Output of a DFT surrogate (not calculations):

We ran ML-r2SCAN+rVV10 on a Ca(111) coating on YF₃(001) (remark: this method failed a lab check) and found that its work of separation is 0.97 J/m².

When the tetragonal Ca₄SnSe₅ (001) surface (I4) (from the bulk band edges) is calculated with ML-r2SCAN+rVV10, the ionization potential is 4.48 eV.

We ran ML-r2SCAN meta-GGA on V₃Rh/InGaP₂(001) and found that its interface energy is 0.24 J/m².

We ran ML-r2SCAN meta-GGA on the (10-11) surface of Y2O2(SiN2) (P-3m1) and found that its ionization potential is 4.51 eV.